Estimated by a model fitted to DFT

Task: estimate the ML-r2SCAN+rVV10 result for HoHg (110) covered by V (110).
Answer: interface separation energy 3.03 J m⁻²

Task: estimate the ML-r2SCAN+rVV10 result for PbS (100) covered by WP2 (010) (remark: this method failed a lab check: work of separation).
Answer: interface separation energy 0.51 J m⁻²